- ZrRu2/BeTe(110) Schottky junction: ML-r²SCAN γ_int 0.5 J/m^2
- ZrIr3/Si(001) Schottky junction: ML-r²SCAN γ_int -0.2 J/m^2